* amorphous S₆₁Ge₂₃Te₁₆: ML-r²SCAN+rVV10 (remark: a learned potential made the glass) Young's modulus 14.3 GPa
* amorphous Na₂O-SrO (molar ratio 60:40): ML-r²SCAN+rVV10 (remark: a learned potential made the glass) formation energy -1.87 eV/atom